the β-Al0.75Ga1.25O3/β-Al0.5In0.25Ga1.25O3 heterojunction, strained to β-Ga2O3 (−201) was studied in an ML model of a dielectric-dependent hybrid + SOC (remark: this method failed a lab check), where its conduction band discontinuity ΔE_c (positive if higher in β-Al0.5In0.25Ga1.25O3) equals -0.30 eV.
the lanthanum gallate/SrSn0.5Ge0.5O3 heterojunction, strained to SrTiO3 (001) was studied in an ML model of a dielectric-dependent hybrid + SOC (remark: this method failed a lab check), where its conduction band discontinuity ΔE_c (positive if higher in SrSn0.5Ge0.5O3) equals -2.52 eV.
PbHfO3/Sr0.5Pb0.5ZrO3 on SrTiO3(001) was studied in an ML model of a dielectric-dependent hybrid + SOC (remark: this method failed a lab check), where its conduction band discontinuity ΔE_c (positive if higher in Sr0.5Pb0.5ZrO3) equals 1.07 eV.
β-Al1.25In0.25Ga0.5O3/β-Al0.25Ga1.75O3 on β-Ga2O3(001) was studied in an ML model of a dielectric-dependent hybrid + SOC (remark: this method failed a lab check), where its conduction band discontinuity ΔE_c (positive if higher in β-Al0.25Ga1.75O3) equals -0.46 eV.
Within an ML model of a dielectric-dependent hybrid + SOC, the strontium titanate/La0.5Y0.5Sc0.5In0.5O3 heterojunction, strained to KTaO3 (001) (remark: this method failed a lab check) is found to have a conduction band discontinuity ΔE_c (positive if higher in La0.5Y0.5Sc0.5In0.5O3) of 2.75 eV.
the lead metastannate/LaGa0.5In0.5O3 heterojunction, strained to Ba0.5Ca0.5HfO3 (001) was studied in an ML model of a dielectric-dependent hybrid + SOC (remark: this method failed a lab check), where its conduction band discontinuity ΔE_c (positive if higher in LaGa0.5In0.5O3) equals 1.55 eV.
Within an ML model of a dielectric-dependent hybrid + SOC, the β-Al0.5In0.5GaO3/β-Al1.5In0.25Ga0.25O3 heterojunction, strained to β-Al0.75Ga1.25O3 (−201) (remark: this method failed a lab check) is found to have a conduction band discontinuity ΔE_c (positive if higher in β-Al1.5In0.25Ga0.25O3) of 0.96 eV.
Within an ML model of a dielectric-dependent hybrid + SOC, the BaHf0.5Sn0.5O3/K0.5Ag0.5NbO3 heterojunction, strained to BaZrO3 (001) (remark: this method failed a lab check) is found to have a conduction band discontinuity ΔE_c (positive if higher in K0.5Ag0.5NbO3) of -3.14 eV.
Within an ML model of a dielectric-dependent hybrid + SOC, the β-Al1.5In0.5O3/β-AlIn0.5Ga0.5O3 heterojunction, strained to β-AlGaO3 (010) (remark: this method failed a lab check) is found to have a conduction band discontinuity ΔE_c (positive if higher in β-AlIn0.5Ga0.5O3) of -0.85 eV.
Within an ML model of a dielectric-dependent hybrid + SOC, the potassium niobate/Ba0.5Pb0.5TiO3 heterojunction, strained to SrHfO3 (001) (remark: this method failed a lab check) is found to have a conduction band discontinuity ΔE_c (positive if higher in Ba0.5Pb0.5TiO3) of 0.29 eV.
Within an ML model of a dielectric-dependent hybrid + SOC, β-Al0.5Ga1.5O3/β-Al1.25Ga0.75O3 on β-Al1.5Ga0.5O3(−201) (remark: this method failed a lab check) is found to have a conduction band discontinuity ΔE_c (positive if higher in β-Al1.25Ga0.75O3) of 0.76 eV.
the lead titanate/KTa0.75Nb0.25O3 heterojunction, strained to LaAlO3 (001) was studied in an ML model of a dielectric-dependent hybrid + SOC (remark: this method failed a lab check), where its conduction band discontinuity ΔE_c (positive if higher in KTa0.75Nb0.25O3) equals -0.17 eV.
Within an ML model of a dielectric-dependent hybrid + SOC, β-Al1.5Ga0.5O3/β-Al0.5In0.5GaO3 on β-Al1.5Ga0.5O3(010) (remark: this method failed a lab check) is found to have a conduction band discontinuity ΔE_c (positive if higher in β-Al0.5In0.5GaO3) of -1.81 eV.
Within an ML model of a dielectric-dependent hybrid + SOC, K0.5Na0.5SbO3/PbHfO3 on BiScO3(001) (remark: this method failed a lab check) is found to have a conduction band discontinuity ΔE_c (positive if higher in PbHfO3) of 2.63 eV.
Within an ML model of a dielectric-dependent hybrid + SOC, the β-ScIn0.25Lu0.75O3/β-Al0.25Ga1.75O3 heterojunction, strained to β-Al0.25Ga1.75O3 (−201) (remark: this method failed a lab check) is found to have a conduction band discontinuity ΔE_c (positive if higher in β-Al0.25Ga1.75O3) of -1.39 eV.
the strontium zirconate/sodium tantalate heterojunction, strained to PrScO3 (001) was studied in an ML model of a dielectric-dependent hybrid + SOC (remark: this method failed a lab check), where its conduction band discontinuity ΔE_c (positive if higher in NaTaO3) equals -1.50 eV.